Predictions of a model fitted to DFT for known or invented materials (not first-principles results):

formula; symmetry; method; result
Ta6Ti6SiN10; P-6m2; ML-r2SCAN, quasi-harmonic to first order; α_V/3 at room temperature (r2SCAN) 7 ×10⁻⁶ K⁻¹
tetragonal ZrRh2Zn(312) slab; P4/mmm; ML-r2SCAN meta-GGA; vacuum work function 4.0 eV